compound & symmetry & theory & result \\
\hline
B10 Cl1 H9 N4 S1 & #2 & ML-r2SCAN+rVV10 & elastic constant C$_{66}$ 8.7 GPa \\
Al3 Ir2 Ni2 Sc8 Zn3 & #38 & ML-r²SCAN & spectral reflectance R(λ) at 650 nm 54.3 % \\